Machine-learning estimates, not calculations

zircon (ZrSiO4), Li-P pair (Li_Si–P_Si) by ML-predicted hybrid DFT (HSE06) => pair binding energy for neutral defects (positive if bound) 5.05 eV
cassiterite (tin dioxide), vacancy-Cl pair (Vac_Sn–Cl_i) by ML-predicted hybrid DFT (HSE06) => pair binding energy for neutral defects (positive if bound) 3.82 eV